Estimates, from a fitted model

material=Ni2Mo, property=ML-estimated polycrystalline shear modulus, value=100 GPa